Predictions of a model fitted to DFT for known or invented materials (not first-principles results).

[an ML model of a dielectric-dependent hybrid + spin-orbit coupling] PbZr0.25Ge0.75O3/Ba0.5Pb0.5SnO3 on Sr0.5Pb0.5SnO3(001) (remark: this method failed a lab check): CBO (Ba0.5Pb0.5SnO3 − PbZr0.25Ge0.75O3) = -0.62 eV
[an ML model of a dielectric-dependent hybrid + spin-orbit coupling] SrHf0.25Ge0.75O3/KNbO3 on NaNb0.75Sb0.25O3(001) (remark: this method failed a lab check): CBO (KNbO3 − SrHf0.25Ge0.75O3) = -1.79 eV
[an ML model of a dielectric-dependent hybrid + spin-orbit coupling] β-(Al0.625Ga0.375)2O3/β-Al1.25In0.25Ga0.5O3 (substrate: β-AlGaO3(010)) (remark: this method failed a lab check): CBO (β-Al1.25In0.25Ga0.5O3 − β-Al1.25Ga0.75O3) = -0.65 eV
[an ML model of a dielectric-dependent hybrid + spin-orbit coupling] LaScO3/NaTaO3 (substrate: BaTiO3(001)) (remark: this method failed a lab check): CBO (NaTaO3 − LaScO3) = -2.22 eV